# Machine-learning estimates for possibly hypothetical materials

AgScGe2O6 (space group C2/c, No. 15); ML-DFT (r2SCAN); vibrational free energy (600 K) -54 meV/atom
CsFeSi3C2 (space group P42/mmc); ML-DFT (r2SCAN); vibrational free energy (600 K) -59 meV/atom
CsCd(CO3)F (space group P-6c2); ML-DFT (r2SCAN); vibrational free energy (600 K) -75 meV/atom
SrMnO(BO3) (space group Pnma); ML-r²SCAN+U; vibrational free energy (600 K) -18 meV/atom
GaAu (space group R3m); ML-r²SCAN+rVV10; vibrational free energy (600 K) -238 meV/atom
LiH2AsF4 (space group Pna21, No. 33); ML-DFT (r2SCAN); vibrational free energy (600 K) -24 meV/atom
Ge(IO3)4 (space group Cc); ML-r²SCAN+rVV10; vibrational free energy (600 K) -60 meV/atom
Sr2MoF8 (space group C2/m); ML-r²SCAN+U; vibrational free energy (600 K) -102 meV/atom
Sn4Pb4O11 (space group Pm, No. 6); ML-DFT (r2SCAN); vibrational free energy (600 K) -102 meV/atom
CdGaAlSe3S (space group P1); ML-DFT (r2SCAN); vibrational free energy (600 K) -158 meV/atom
Mg2SiO4 (space group I-42m); ML-DFT (r2SCAN); vibrational free energy (600 K) -1 meV/atom
PaCoSO6 (space group P42nm, No. 102); ML-r²SCAN+U; vibrational free energy (600 K) -33 meV/atom
C6H2NCl5 (space group Cc, No. 9); ML-r²SCAN+rVV10; vibrational free energy (600 K) 23 meV/atom
MgSiO3 (space group Pna21); ML-DFT (r2SCAN); vibrational free energy (600 K) 11 meV/atom
FeKSiO4 (space group Pna21, No. 33); ML-r²SCAN+U; vibrational free energy (600 K) -46 meV/atom
MgGe2B12 (space group Pnma); ML-DFT (r2SCAN); vibrational free energy (600 K) 51 meV/atom